Approximate values from a learned model for real and hypothetical materials (not first-principles results):

When AsBrF3Fr [Imm2, No. 44] is calculated with ML-r2SCAN shifted to the HSE06 gap, the predicted blueshift of the absorption onset from the bandgap is 0.10 eV.